Values estimated by a neural network for known or invented materials

Calculations on CaBiAlS4 in C2/m with ML-r²SCAN+rVV10 yield a hole mass of 0.92 m_e. Calculations on MnMg3Te4 in Pmn2_1, no. 31 with ML-r²SCAN+rVV10 yield a hole mass of 1.77 m_e. With ML-r²SCAN+rVV10, we obtain for FrFPuS3 in Cmcm a hole mass of 2.06 m_e. With ML-r²SCAN+rVV10, we obtain for Bi2NdCs3O6 in P-3m1, no. 164 a hole mass of 2.05 m_e. With ML-r2SCAN, we obtain for PtAgCsF6 in P1, no. 1 a hole mass of 17.2 m_e. With ML-r²SCAN+rVV10, we obtain for Tl5Nb3La2I20O5 in P-1, no. 2 a hole mass of 1.73 m_e. Calculations on NbRbSi2O7 in Amm2, no. 38 with ML-r2SCAN yield a hole mass of 2.77 m_e. Calculations on CaSr2P2 in Cmc2_1, no. 36 with ML-r2SCAN yield a hole mass of 1.34 m_e. Calculations on manganese(II) thiocyanate in C2/m, no. 12 with ML-r²SCAN+rVV10 yield a hole mass of 3.04 m_e. With ML-r2SCAN, we obtain for clinopyroxene MgCaGe2O6 a hole mass of 3.8 m_e. With ML-r2SCAN, we obtain for Ga3PdNa3O8 in C2/m, no. 12 a hole mass of 3.09 m_e. Calculations on Sr7HfAl6O18 in R-3, no. 148 with ML-r2SCAN yield a hole mass of 10.6 m_e. Calculations on InCs3P2 in Ibam, no. 72 with ML-r²SCAN+rVV10 yield a hole mass of 1.34 m_e. Calculations on ordered Mg0.5Cd0.5Se0.5S0.5 in Pna2_1, no. 33 with ML-HSE06 with spin-orbit coupling where it matters, averaged at 300 K, over all directions yield a mean hole mass in HSE06 of 1.20 mₑ. Calculations on C18H6Br2N2O2 in P21/c with ML-r²SCAN+rVV10 yield a hole mass of 3.6 m_e. Calculations on SnZrSe3 in Pnma, no. 62 with ML-r²SCAN+rVV10 yield a hole mass of 0.69 m_e. Calculations on Na2Y3Os4O12Cl3 in C2/c, no. 15 with ML-r2SCAN yield a hole mass of 4.2 m_e. Calculations on PbMnIn2I6 in R3 with ML-r²SCAN+U+rVV10 yield a hole mass of 1.18 m_e. With ML-r²SCAN+rVV10, we obtain for NbGaHg2Cl9 in P-1 a hole mass of 9.4 m_e. Calculations on CdBaF4 in Cmm2, no. 35 with ML-r2SCAN yield a hole mass of 4.4 m_e. Calculations on VCs3SeS3 in R3m, no. 160 with ML-r²SCAN+rVV10 yield a hole mass of 3.00 m_e. Calculations on KUO11V3 in C2/c, no. 15 with ML-r2SCAN yield a hole mass of 6.3 m_e. With ML-r2SCAN, we obtain for GdSbO4 in I4_1/amd, no. 141 a hole mass of 3.6 m_e. With ML-r²SCAN, averaged at 300 K, over all directions, we obtain for Be4MgS5 in Cmc2_1, no. 36 a mean hole mass of 1.04 mₑ.